Neural-network predictions for materials that may not exist (not simulated directly).

Compound & Space group & Case & Functional & Remark & Result \\
\hline
WNbC2 & No. 166 & (10-14) slab & ML-BEEF-vdW, on RPBE's structures & - & energy of adsorption E_ad of chlorine at the BEEF-vdW level -1.19 eV \\
amorphous Zn68P28Si4 oxide & - & - & ML-DFT-r2SCAN & a learned potential made the glass & static relative permittivity 9.3 \\
amorphous Sb12Ge9Se56S23 & - & - & ML-DFT-HSE06 & a learned potential made the glass & predicted E_g (without band tails) 2.09 eV \\
a-Ge0.43Te0.32As0.25 & - & - & ML-r²SCAN+D3 & a learned potential made the glass & form. energy 0.08 eV atom⁻¹ \\
1L InSe supported on Mo(111) & - & - & ML-r²SCAN+rVV10 & - & work of separation without relaxation 4.24 J/m^2 \\
Sc4V2Sn3C3 & No. 15 & (100) slab & ML-DFT-PBEsol & - & E_vac − E_F 4.18 eV \\
BaZnP2Se6 & P21 & - & ML-DD-r²SCANH with spin-orbit coupling & - & predicted bandgap 3.17 eV \\
Mg31AuC48 & No. 8 & (10-1) slab, from the bulk band edges & ML-DFT-r2SCAN & - & IP 3.67 eV \\
crystalline Mo3WC4 on amorphous SiO2 & - & - & ML-DFT-r2SCAN & a learned potential made the glass; this method failed a lab check & gate electrode EWF 4.27 eV \\
CaGa4S7 & No. 31 & - & ML-DFT-HSE06 & - & predicted bandgap 3.74 eV \\
Mo(110)–Si3N4(10−10) (α-silicon nitride structure) interface & - & - & ML-r²SCAN+rVV10 with HSE06 band edges & - & barrier height Φ_Bn 3.63 eV \\
Ba(110)–KCl(110) (rock salt type) interface & - & - & ML-r²SCAN+rVV10 & this method failed a lab check & W_sep 0.33 J/m^2 \\
ScInAl2O6 & R3 & - & ML-DD-RSH-CAM with spin-orbit coupling & - & predicted bandgap 7.05 eV \\
Ti4ZrMn3 & I4/mcm & (110) surface & ML-DFT-r2SCAN & - & surface energy γ 1.80 J/m^2 \\
a-Al0.45La0.29Si0.17Ti0.09Ox & - & - & ML-DFT-r2SCAN & a learned potential made the glass & form. energy -3.31 eV atom⁻¹ \\
melt-quenched amorphous Ta-Al-O-N (cation ratio Ta:Al = 89:11, N/(N+O) = 0.41) & - & - & ML-DFT-r2SCAN & a learned potential made the glass & static relative permittivity 22.9 \\
MgIn2O4 (magnesium indate) & No. 62 & (001) slab, from the bulk band edges & ML-DFT-r2SCAN & - & IP 6.94 eV \\
TiSi5N8 & No. 36 & - & ML-DFT-HSE06 & - & predicted bandgap 3.20 eV \\
CaSiTeO6 & No. 14 & (001) slab, from the bulk band edges & ML-DFT-HSE06 & - & IP 7.62 eV \\
AlAs0.625Sb0.375/In0.5Al0.5As on InP(001) & - & - & ML-HSE06 with spin–orbit coupling & this method failed a lab check & ΔE_v (AlAs0.625Sb0.375 relative to In0.5Al0.5As) 0.21 eV \\
Ho3Ac(OH)12 & No. 8 & - & ML-DFT-r2SCAN & - & shear modulus G 33.2 GPa \\
Pnma Cr3C2(001) on Pm-3m NdHg(111) & - & - & ML-r²SCAN+rVV10 & this method failed a lab check & W_sep 2.80 J/m^2 \\
a-La0.65W0.3Si0.05Ox & - & - & ML-DFT-r2SCAN & a learned potential made the glass & static relative permittivity 19.0 \\
BaTeF6 & No. 19 & (001) slab & ML-DFT-r2SCAN & - & IP 7.64 eV \\